Rough figures, taken from calculations and perturbed at random

beta-Ga2O3, oxygen-site carbon paired with gallium-site hafnium | approximate DFT-HSE06 (remark: the host may rearrange around C_O–Hf_Ga(+3); the host may rearrange around C_O–Hf_Ga(+2)) | charge-state transition level (+3/+2) under the CBM: 2.45 eV